Cu2CdGeTe3Se in Cm, Sb replacing Se
functional: ML-r2SCAN with HSE06 band edges
remark: further charges may be stable
(+/0) thermodynamic transition level above the valence band edge: 0.05 eV

ZnO in P63mc, Mn on Zn's site
functional: ML-hybrid DFT (HSE06)
remark: further charges may be stable
(+/0) thermodynamic transition level above the valence band edge: 0.94 eV